Surrogate-model predictions

Crystal & Theory & Remark & Interface separation energy [J m-2] \\
\hline
Pt(100) (Fm-3m)/Ba$_3$As$_2$O$_8$(01-15) (R-3m) & estimated r2SCAN+rVV10 & this method failed a lab check: work of separation & 1.1 \\
Fe(110) (Im-3m)/Al$_2$O$_3$(0001) (R-3c) & estimated r2SCAN+rVV10 & this method failed a lab check: work of separation & 1.5 \\
InGaSb$_2$(001) (P-4m2) [zincblende (100)]/CsF(100) (Fm-3m) & estimated r2SCAN+rVV10 & - & 0.3 \\
HgPo(100) (Fm-3m)/IrSi(011) (Pnma) & estimated r2SCAN+rVV10 & - & 1.5 \\